TaReS4 in Pmma, orthorhombic, temperature: 300 | ML-r2SCAN+rVV10 | κL (avg., isotopically pure, 300 K, r2SCAN-BTE): 55 W/mK
CrSi in P213, at 300 K | ML-r2SCAN | monoisotopic lattice thermal conductivity: 16.6 W/mK
ScInO3 in R-3, rhombohedral, evaluated at temperature T = 300 K | ML-r2SCAN | monoisotopic lattice thermal conductivity: 12.0 W/mK
Ra3Mg2O6 in R-3c, rhombohedral, evaluated at temperature T = 300 K | ML-r2SCAN+U | monoisotopic lattice thermal conductivity: 2.19 W/mK
CsKZnSiTe4 in C2/c, monoclinic, temperature: 300 | ML-r2SCAN | κL (avg., isotopically pure, 300 K, r2SCAN-BTE): 0.314 W/mK
K3CaMg2As3 in F-43m, cubic | ML-r2SCAN+rVV10 | κL (avg., isotopically pure, 300 K, r2SCAN-BTE): 2.35 W/mK
Y3AlIn4Hg4S16 in Pnc2, orthorhombic | ML-r2SCAN | κL (avg., isotopically pure, 300 K, r2SCAN-BTE): 0.72 W/mK
Ga7Te10 in R32, rhombohedral, evaluated at temperature T = 300 K | ML-r2SCAN+rVV10 | monoisotopic lattice thermal conductivity: 1.34 W/mK
BaSrAuP in F-43m, temperature: 300 | ML-r2SCAN+rVV10 | κL (avg., isotopically pure, 300 K, r2SCAN-BTE): 1.11 W/mK
CaSrSe2 in R-3m, rhombohedral, temperature: 300 | ML-r2SCAN | κL (avg., isotopically pure, 300 K, r2SCAN-BTE): 9.2 W/mK
ScBi3S14 in P-421m, at 300 K | ML-r2SCAN+rVV10 | monoisotopic lattice thermal conductivity: 0.78 W/mK
CsRbPbGeBi2 in P212121, temperature: 300 | ML-r2SCAN | κL (avg., isotopically pure, 300 K, r2SCAN-BTE): 0.240 W/mK
Sc2TeS2 in R-3m, rhombohedral, temperature: 300 | ML-r2SCAN+rVV10 | κL (avg., isotopically pure, 300 K, r2SCAN-BTE): 6.2 W/mK
BiSbSe3 in P21/c, monoclinic | ML-r2SCAN+rVV10 | κL (avg., isotopically pure, 300 K, r2SCAN-BTE): 0.81 W/mK
TlGa19As20 in I-4, tetragonal, evaluated at temperature T = 300 K | ML-r2SCAN | monoisotopic lattice thermal conductivity: 16.6 W/mK
RbAs(PO4)2 in P-3, trigonal, evaluated at temperature T = 300 K | ML-r2SCAN | monoisotopic lattice thermal conductivity: 3.06 W/mK
Na2Al2Te3S in C2, monoclinic, temperature: 300 | ML-r2SCAN+rVV10 | κL (avg., isotopically pure, 300 K, r2SCAN-BTE): 0.95 W/mK
Sr4TiN4 in P-1, triclinic | ML-r2SCAN | κL (avg., isotopically pure, 300 K, r2SCAN-BTE): 2.48 W/mK
Ag2CdSiO4 in Pmn21, orthorhombic | ML-r2SCAN | κL (avg., isotopically pure, 300 K, r2SCAN-BTE): 0.88 W/mK
BaFe3O(PO4)3 in P21/m, monoclinic, evaluated at temperature T = 300 K | ML-r2SCAN+U | monoisotopic lattice thermal conductivity: 2.28 W/mK
RbLiYF5 in P21/c, monoclinic, evaluated at temperature T = 300 K | ML-r2SCAN | monoisotopic lattice thermal conductivity: 1.94 W/mK
β-NaFeO2-type lithium thiogallate | ML-r2SCAN+rVV10 | κL (avg., isotopically pure, 300 K, r2SCAN-BTE): 12.3 W/mK
BiIn2ScO6 in R3, rhombohedral, evaluated at temperature T = 300 K | ML-r2SCAN+U | monoisotopic lattice thermal conductivity: 4.6 W/mK
K3Rb4Sn6B3Te14 in P21/c, monoclinic, temperature: 300 | ML-r2SCAN | κL (avg., isotopically pure, 300 K, r2SCAN-BTE): 0.240 W/mK
phosphorus pentoxide in C2/m, monoclinic | ML-r2SCAN+rVV10 | κL (avg., isotopically pure, 300 K, r2SCAN-BTE): 10.4 W/mK
C6H5BKN3 in P-1, triclinic, evaluated at temperature T = 300 K | ML-r2SCAN | monoisotopic lattice thermal conductivity: 0.93 W/mK
LiNdTi2O6 in Pmc21, orthorhombic, evaluated at temperature T = 300 K | ML-r2SCAN | monoisotopic lattice thermal conductivity: 4.1 W/mK
K2Ba4Sn7As2O24 in P-1, triclinic, temperature: 300 | ML-r2SCAN | κL (avg., isotopically pure, 300 K, r2SCAN-BTE): 2.66 W/mK
Cu4HfSe4 in I-42m, tetragonal | ML-r2SCAN | κL (avg., isotopically pure, 300 K, r2SCAN-BTE): 2.19 W/mK
MgGa2SnN4 in C2/m, monoclinic, temperature: 300 | ML-r2SCAN | κL (avg., isotopically pure, 300 K, r2SCAN-BTE): 48 W/mK
potassium ditungstate in P3m1, trigonal, evaluated at temperature T = 300 K | ML-r2SCAN | monoisotopic lattice thermal conductivity: 2.09 W/mK
ZnSiN2 in P-6, temperature: 300 | ML-r2SCAN | κL (avg., isotopically pure, 300 K, r2SCAN-BTE): 62 W/mK